Properties predicted by machine learning for possibly hypothetical materials (not first-principles results):

When LiEr(BH4)4 in P-42m is calculated with ML-HSE06 hybrid DFT, the high-frequency dielectric constant is 2.43.

When P21/c Ag2SiS3(10-1) on Fm-3m ScN(100) is calculated with ML-r²SCAN+rVV10 with HSE06 band edges, the Ev(film) - Ev(substrate) is -1.13 eV.

We ran ML-r2SCAN meta-GGA on the (01-11) facet of CdSb2 in P-3m1 and found that its E_vac − EF is 4.29 eV.

When ML SnSe2 in contact with Mg (10-10) is calculated with ML-r²SCAN+rVV10, the unrelaxed separation energy per unit area is 5.85 J/m2.

When the (1-10) facet of LuMg2Zn4RhO9 in P-1 is calculated with ML-RPBE, the adsorption energy of OH calculated with the RPBE functional is 0.25 eV.

When the (11-22) facet of Ti3Cu4P4O2 in P3m1 is calculated with an ML model of the study of adsorption in HSE06 (starting from r²SCAN's structures), the H adsorption energy (HSE06) is -0.37 eV.

We ran ML-r2SCAN meta-GGA on the (100) facet of I3Bi2 in Cmcm and found that its surface energy per unit area is 0.05 J/m2.

We ran ML-r²SCAN+rVV10 on the (21-31) facet of CaGa2 in P6/mmm and found that its surface energy per unit area is 1.11 J/m2.